Machine-learning estimates, not calculations

| compound | symmetry | system | functional | result |
|---|---|---|---|---|
| zincblende SiC | - | (As_C + V_Si) complex | estimated HSE06 | binding energy (positive if they attract) (As_C(+1) + v_Si(-1) + e⁻ → As_C–v_Si(-1)) 3.48 eV |
| alpha-Al2O3 | No. 167 | (Br_O + Fe_Al) complex | ML-estimated HSE06 | binding energy (positive if they attract) (between neutral defects) 4.66 eV |
| monoclinic HfO2 | P21/c | S on O's site next to Y on Hf's site | estimated HSE06 | binding energy (positive if they attract) (S_O(+6) + Y_Hf(-1) → S_O–Y_Hf(+5)) 1.65 eV |
| wurtzite GaN | - | (Nb_Ga + Y_Ga) complex | ML-estimated HSE06 | binding energy (positive if they attract) (Fermi level at the valence band's top) 0.23 eV |
| c-Si | - | (Co_i + Na_i) complex | ML-predicted HSE06 | binding energy (positive if they attract) (Fermi level at the conduction band's bottom) 0.23 eV |
| monoclinic ZrO2 | No. 14 | (Sc_Zr + Sn_Zr) complex | ML-estimated HSE06 | binding energy (positive if they attract) (Sc_Zr(+1) + Sn_Zr(0) → Sc_Zr–Sn_Zr(+1)) 0.18 eV |
| wurtzite AlN | - | (Ga_N + Te_N) complex | surrogate HSE06 | binding energy (positive if they attract) (Fermi level at the valence band's top) -1.74 eV |
| bixbyite In2O3 | Ia-3 | Na on In's site next to Sb on In's site | surrogate HSE06 | binding energy (positive if they attract) (Na_In(-1) + Sb_In(+2) → Na_In–Sb_In(+1)) 1.16 eV |